{"compound": "triclinic Ga2SiS5", "space_group": "No. 2", "system": "sulfur-site phosphorus", "method": "an ML model of the study of a defect (r²SCAN+rVV10, against HSE06's band edges)", "remark": "further charges may be stable", "formation energy of the defect with the Fermi level at mid-gap, under growth conditions that favour it [eV]": 1.15}
{"compound": "monoclinic YHg2AgS4", "space_group": "No. 8", "system": "neutral vacancy on the silver sublattice, μ_Ag at the Ag-rich limit", "method": "ML-r²SCAN+rVV10", "ΔEf [eV]": 0.83}
{"compound": "Pa-3 CuS2 (100)/Pm-3m SrTiO3 (110) junction", "method": "ML-r²SCAN+rVV10", "remark": "this method failed a lab check", "ideal work of separation (W_sep) [J m-2]": 0.53}
{"compound": "trigonal Zn2CuTlO4", "space_group": "No. 164", "method": "ML-DFT (r2SCAN)", "E_f [eV atom⁻¹]": -1.10}
{"compound": "amorphous La67Si33 oxynitride with 8% N", "method": "ML-r²SCAN+rVV10", "remark": "a learned potential made the glass", "ΔE_form [eV atom⁻¹]": -3.38}
{"compound": "monoclinic Co4Sc3Ge4", "space_group": "No. 14", "method": "ML-DFT (r2SCAN)", "intrinsic resistivity at 300 K [μΩ-cm]": 89}
{"compound": "tetragonal CaZnO2", "space_group": "No. 122", "method": "ML-DFT (r2SCAN)", "electron band mass [m₀]": 0.38}
{"compound": "orthorhombic CaH2F4", "space_group": "No. 70", "method": "ML-DFT (r2SCAN)", "electron band mass [m₀]": 0.59}
{"compound": "Na2LaBiS4", "space_group": "P2/m", "system": "N on S's site", "method": "ML-r²SCAN+rVV10 with HSE06 band edges", "remark": "further charges may be stable", "(0/-1) defect level above the top of the valence band [eV]": 0.47}
{"compound": "Mg3AuSn", "space_group": "Cmcm", "system": "(001) surface", "method": "ML-DFT (r2SCAN)", "WF [eV]": 3.91}
{"compound": "Ho4MgB6O16", "space_group": "R-3", "system": "neutral B vacancy, B-rich", "method": "ML-DFT (r2SCAN)", "ΔEf [eV]": 9.46}
{"compound": "orthorhombic PdRh2Sc6", "space_group": "No. 69", "method": "ML-DFT (r2SCAN)", "compression modulus [GPa]": 87}
{"compound": "tetragonal GaZnNbMn2O8", "space_group": "No. 141", "method": "ML-DFT (r2SCAN)", "compression modulus [GPa]": 172}
{"compound": "NiAl (110) bonded to CeO2 (111) (fluorite structure)", "method": "ML-r²SCAN+rVV10 with HSE06 band edges", "Ec − EF at the interface [eV]": 0.73}
{"compound": "amorphous Ti35As16Te15S34", "method": "ML-r²SCAN with HSE06's shift", "remark": "a learned potential made the glass; this method failed a lab check", "estimated Tauc-plot optical bandgap [eV]": 1.61}
{"compound": "amorphous Ge44Si18Se38", "method": "ML-r²SCAN+rVV10", "remark": "a learned potential made the glass", "ΔE_form [eV atom⁻¹]": -0.07}